| Formula | Symmetry | Theory | Electronic dielectric permittivity ε<sub>el</sub> (r2SCAN meta-GGA) |
|---|---|---|---|
| O<sub>4</sub>WN<sub>4</sub>Te | I-4, No. 82 | ML-r²SCAN | 4.39 |